Estimates, from a fitted model

For each compound: ML-estimated total thermal conductivity [W/(m K)]; ML-estimated volume per atom [Å³]; ML-estimated compression modulus [GPa]
Ca2.6622Sr0.2958Mn0.003Fe0.099Al1.94Si3O12 6.4 10.53 165
CaCuTe 2.50 24.2 47.4
Cu3NbS3.84Te0.16 (No. 215) 3.53 20.5 43.8
BaTl2O4 1.80 15.74 111
SrFPbBiSe3 0.67 26.2 42.9
NiSbNO2 4.61 13.98 67
Zr3Al2Bi2Br24 0.451 33.9 11.9
MgGa2Cu2O6 4.82 10.99 129